Output of a DFT surrogate for real and hypothetical materials:

Task: estimate the ML-r²SCAN+rVV10 result for P4₂/mnm MgH₂(101)/C2/c SrAl₄O₇(100) (remark: this method failed a lab check).
Answer: work of separation 1.00 J/m²

Task: estimate the ML-r²SCAN+rVV10 result for P-42₁c Pd₄Se(001)/Fm-3m CaS(100) (remark: this method failed a lab check).
Answer: work of separation 1.59 J/m²

Q: What does ML-r²SCAN+rVV10 give for Im-3m Nb(100)/Fdd2 Ag₂O₃(110) (remark: this method failed a lab check)?
A: The work of separation is 6.96 J/m².

Task: estimate the ML-r²SCAN+rVV10 result for Fd-3m C(110)/F-43m ZnTe(111)A, fit 3 (remark: this method failed a lab check).
Answer: work of separation 1.39 J/m²

Q: What does ML-r²SCAN+rVV10 give for I4/mmm Bi₂O₂Se(112)/Fm-3m CaO(100) (remark: this method failed a lab check)?
A: The work of separation is 0.72 J/m².

Q: What does ML-r²SCAN+rVV10 give for P4₂/mnm TaO₂(110)/F-43m AlAs(110), fit 2 (remark: this method failed a lab check)?
A: The work of separation is 1.02 J/m².

Q: What does ML-r²SCAN+rVV10 give for Fm-3m Rb2S(111) on Fm-3m SrS(100) (remark: this method failed a lab check)?
A: The work of separation is 0.30 J/m².

Task: estimate the ML-r²SCAN+rVV10 result for Fm-3m Li₂S(110)/P6/mmm CoSn(20-21) (remark: this method failed a lab check).
Answer: work of separation 0.94 J/m²

Q: What does ML-r²SCAN+rVV10 give for P-3m1 PtTe₂(0001)/F-43m InP(110) (remark: this method failed a lab check)?
A: The work of separation is 0.37 J/m².

Q: What does ML-r²SCAN+rVV10 give for Pm-3m PdCu₃(100)/Immm Li₂PdO₂(001) (remark: this method failed a lab check)?
A: The work of separation is 1.14 J/m².

Task: estimate the ML-r²SCAN+rVV10 result for R-3m NaLuS2(10-14) on Immm Rb2PtS2(001) (remark: this method failed a lab check).
Answer: work of separation 0.32 J/m²

Task: estimate the ML-r²SCAN+rVV10 result for Im-3m Li(110) on Fm-3m LaN(100) (remark: this method failed a lab check).
Answer: work of separation 1.13 J/m²